These calculated values have been blurred a little, so none is exact

According to approximate HSE06, the Cl_S-N_S pair in molybdenite (MoS2) (P63/mmc) has a binding energy of the complex formed via Cl_S(+1) + N_S(-1) → Cl_S–N_S(0) of 0.16 eV. According to approximate HSE06, the nearest-neighbour pair of the F_O substitutional defect and one Hf atom in place of a host La atom in hexagonal La2O3 (remark: a level of F_O(0) may be missing) has an energy released by the reaction F_O(0) + Hf_La(-1) → F_O–Hf_La(-1) of 0.81 eV.